Estimated by a model fitted to DFT

formula; method; work of separation [J/m2]
film of InSb(110) on Rb2S3(110); ML-predicted r²SCAN+rVV10; 0.31
Pm-3m HoRh(111) on Fm-3m Pd(111); ML-predicted r²SCAN+rVV10; 3.75